ML-DD-RSH-CAM with spin-orbit coupling gives Zn₄Sr₃O₁₂F₂ in R3̄m an estimated E_gap of 6.50 eV.
ML-r2SCAN with HSE06's shift gives a-Ta₀.₅Hf₀.₂₆Sr₀.₁₂Sc₀.₁₂Ox (remark: a learned potential made the glass; this method failed a lab check) an estimated optical band gap (Tauc) of 4.91 eV.
ML-HSE06 with spin–orbit coupling gives InₓAl₁₋ₓSb (x = 0.375)/InₓAl₁₋ₓSb (x = 0.6875) (substrate: In₀.₅Al₀.₅Sb(001)) (remark: this method failed a lab check) a barrier height for electrons going from In₀.₃₇₅Al₀.₆₂₅Sb to In₀.₆₈₇₅Al₀.₃₁₂₅Sb of -0.34 eV.
ML-r2SCAN meta-GGA predicts that an Al₄CoSc(112) slab in Cmcm has an electron work function of 4.32 eV.
ML-r2SCAN+rVV10 predicts that Fm-3m NaCl(100) on P4/nmm ThOS(001) (remark: this method failed a lab check) has an interface separation energy of 0.47 J/m2.
ML-r2SCAN+rVV10 gives a-Zr–Te–Se (19 at.% Zr, 58 at.% Te and 23 at.% Se) (remark: a learned potential made the glass) a formation energy per atom of -0.39 eV atom⁻¹.
ML-r2SCAN+U predicts that Ti₈BaO₁₆ in I4̄ has a bulk modulus B0 of 130 GPa.
ML-HSE06 hybrid DFT gives ZrCuRbTe₂S in Cmcm an estimated E_gap of 0.33 eV.